Machine-learning estimates, not calculations

Q: What does ML-predicted HSE06 give for migration of the silicon interstitial in germanium (Ge) (charge state +2)?
A: The migration barrier is 1.07 eV.

Task: estimate the surrogate r²SCAN result for zinc-vacancy-assisted migration of zinc-site iron in zinc selenide (ZnSe) (charge state 0).
Answer: migration barrier 1.46 eV

Q: What does surrogate r²SCAN give for Si migration by the vacancy mechanism in TiN (Fm-3m) (rock-salt, on N's site, paired with a vacancy of N)?
A: The migration barrier is 3.79 eV.

Task: estimate the ML-r²SCAN result for F migration by the interstitial mechanism in Ta (Im-3m) (bcc).
Answer: migration barrier 0.79 eV

Task: estimate the ML-estimated r²SCAN result for nitrogen-vacancy-assisted migration of nitrogen-site chromium in WC-type tantalum nitride.
Answer: migration barrier 4.89 eV

Q: What does surrogate r²SCAN give for oxygen-vacancy-assisted migration of oxygen-site tellurium in tetragonal tin monoxide (charge state +2)?
A: The migration barrier is 1.88 eV.

Task: estimate the ML-r²SCAN result for Ti migration by the interstitial mechanism in In2O3 (Ia-3) (bixbyite, charge +2).
Answer: migration barrier 1.58 eV

Q: What does surrogate r²SCAN give for Ti migration by the interstitial mechanism in GaN (P63mc) (wurtzite, charge +4)?
A: The migration barrier is 1.72 eV.

Task: estimate the ML-predicted HSE06 result for migration of the scandium interstitial in bulk 2H-tungsten diselenide (charge state +3).
Answer: migration barrier 1.27 eV

Q: What does ML-predicted r²SCAN give for migration of the phosphorus interstitial in α-quartz germanium dioxide (charge state +3)?
A: The migration barrier is 1.53 eV.

Task: estimate the ML-predicted r²SCAN result for Pt migration by the vacancy mechanism in TiC (Fm-3m) (rock-salt, on C's site, paired with a vacancy of C).
Answer: migration barrier 4.92 eV

Q: What does ML-HSE06 give for migration of the sulfur interstitial in aluminum arsenide (AlAs) (charge state -2)?
A: The migration barrier is 1.28 eV.

Task: estimate the estimated r²SCAN result for migration of the titanium interstitial in indium phosphide (InP) (charge state +1).
Answer: migration barrier 1.29 eV

Q: What does ML-predicted r²SCAN give for magnesium-vacancy-assisted migration of magnesium-site lutetium in magnesium oxide (MgO) (charge state -1)?
A: The migration barrier is 3.06 eV.

Q: What does surrogate r²SCAN give for migration of the tellurium interstitial in corundum alumina (charge state +2)?
A: The migration barrier is 2.45 eV.

Task: estimate the surrogate r²SCAN result for La migration by the vacancy mechanism in SiC (F-43m) (3C, on Si's site, paired with a vacancy of Si, charge -2).
Answer: migration barrier 4.14 eV

Q: What does estimated r²SCAN give for As migration by the interstitial mechanism in ZrSiO4 (I41/amd) (zircon-type, charge -1)?
A: The migration barrier is 0.61 eV.

Task: estimate the surrogate HSE06 result for Ta migration by the vacancy mechanism in Si (Fd-3m) (diamond-cubic, on Si's site, paired with a vacancy of Si, charge -1).
Answer: migration barrier 2.31 eV

Q: What does ML-predicted r²SCAN give for oxygen-vacancy-assisted migration of oxygen-site sulfur in tetragonal zirconia (charge state -2)?
A: The migration barrier is 2.85 eV.

Q: What does ML-predicted HSE06 give for migration of the palladium interstitial in cadmium telluride (CdTe) (charge state +2)?
A: The migration barrier is 0.71 eV.

Task: estimate the surrogate r²SCAN result for migration of the cobalt interstitial in hexagonal lanthanum oxide (charge state +2).
Answer: migration barrier 0.95 eV

Task: estimate the ML-estimated HSE06 result for Nb migration by the interstitial mechanism in YF3 (Pnma) (orthorhombic, charge +5).
Answer: migration barrier 2.56 eV

Q: What does ML-predicted r²SCAN give for nitrogen-vacancy-assisted migration of nitrogen-site tellurium in aluminum nitride (AlN) (charge state +2)?
A: The migration barrier is 4.8 eV.

Task: estimate the ML-predicted HSE06 result for yttrium-vacancy-assisted migration of yttrium-site manganese in rhombohedral yttrium oxyfluoride (charge state -2).
Answer: migration barrier 3.11 eV

Q: What does surrogate r²SCAN give for migration of the bromine interstitial in rhombohedral lithium tantalate (charge state -1)?
A: The migration barrier is 1.06 eV.

Q: What does estimated r²SCAN give for Hf migration by the interstitial mechanism in GaAs (F-43m) (zinc-blende, charge +1)?
A: The migration barrier is 1.87 eV.

Q: What does ML-estimated r²SCAN give for Sc migration by the vacancy mechanism in BeO (P63mc) (wurtzite, on Be's site, paired with a vacancy of Be, charge -1)?
A: The migration barrier is 2.32 eV.

Task: estimate the ML-HSE06 result for calcium-vacancy-assisted migration of calcium-site germanium in fluorite-type calcium fluoride (charge state 0).
Answer: migration barrier 2 eV

Task: estimate the estimated r²SCAN result for C migration by the vacancy mechanism in HfO2 (Pca21) (polar orthorhombic, on O's site, paired with a vacancy of O, charge +2).
Answer: migration barrier 1.39 eV

Q: What does surrogate HSE06 give for migration of the manganese interstitial in ordered ferroelectric Hf$_{0.5}$Zr$_{0.5}$O$_{2}$ (charge state +1)?
A: The migration barrier is 2.08 eV.

Task: estimate the ML-estimated HSE06 result for migration of the tungsten interstitial in rhombohedral lanthanum aluminate (charge state +6).
Answer: migration barrier 3.72 eV

Task: estimate the ML-estimated r²SCAN result for Co migration by the interstitial mechanism in SiGe (F-43m) (ordered zinc-blende, charge 0).
Answer: migration barrier 0.39 eV